Approximate values: calculated results with some random noise added.

We consider a F–Si defect pair (FO–SiGa) in IGZO (P2/m, an ordered alloy), for which the approximate PBE0 E_b (F(O) (q = +1) + Si(Ga) (q = +1) ⇌ (F(O)-Si(Ga)) (q = +2), > 0 is attractive) is about -0.11 eV.
At the approximate HSE level, the segregation energy E_seg from the Si0.25Ge0.75 interior for interstitial Br at the Ge/Si0.25Ge0.75(001) interface (1.59×10¹⁴ per cm²) (remark: the alloy is an ordered stand-in) is about -0.10 eV.
In this work, the conduction band step from Bi2Te2S to InSe for a bilayer with InSe on top of Bi2Te2S at the approximate r2SCAN+rVV10 with HSE06 band edges level is 1.44 eV.
For B at void site 2 (no neighbors) in the film of an a-Ti0.50(Si,Ge)0.50/Si0.5Ge0.5 contact (sample 12), approximate r2SCAN (Ansatz, unrelaxed) gives the change in electron Schottky barrier height as -0.2 eV.
Property: valence band step from CdTe to NaScO2; system: cubic CdTe (110) with a rhombohedral NaScO2 (10-14) overlayer; approximate r2SCAN+rVV10 with HSE06 band edges value: about -1.80 eV.
Estimated 3D migration energy barrier E_m for diffusion of interstitial Mn in cuprous oxide (Pn-3m, cuprite, q = +1, unpaired electrons: 4) (remark: In r2SCAN a form with the displaced host atom further from the guest, or the host further rearranged, lies up to 0.3 eV below the lowest compact form) (approximate r²SCAN): 0.31 eV.
When Li in an interfacial interstitial site of the Si0.5Ge0.5/Ge(001) heterostructure (1.55×10¹⁴ per cm²) (remark: the alloy is an ordered stand-in) is treated with approximate r²SCAN, the E(impurity at interface) − E(impurity in bulk Ge) is about -0.03 eV.
Approximate HSE | Cl on O's site next to N on O's site in wurtzite ZnO (P63mc) | E_b (Cl(O) (q = +1) + N(O) (q = -1) ⇌ (Cl(O)-N(O)) (q = 0), > 0 is attractive) | about 0.9 eV
The shift in band alignment of In0.5Al0.5As with respect to In0.5Ga0.5As that approximate r²SCAN assigns to substitutional N on the As site at the In0.5Al0.5As/In0.5Ga0.5As(001) interface (0.72×10¹⁴ per cm²) is about 0.00 eV.
The (+/0) donor level above the valence band obtained with approximate HSE for an oxygen divacancy (VO–VO) in rhombohedral lanthanum aluminate is about 3.78 eV.
